Estimated by a model fitted to DFT

Formula; Case; Theory; Result
hexagonal gallium nitride; sodium–vacancy complex (Na(Ga)–V(N)); ML-estimated HSE; pairing energy for Na(Ga)[0] + V(N)[+] -> (Na(Ga)-V(N))[+] (energy released on pairing) 3.04 eV
hexagonal boron nitride; aluminum–titanium complex (Al(B)–Ti(B)); estimated HSE; pairing energy for Al(B)[0] + Ti(B)[0] -> (Al(B)-Ti(B))[0] (energy released on pairing) 0.33 eV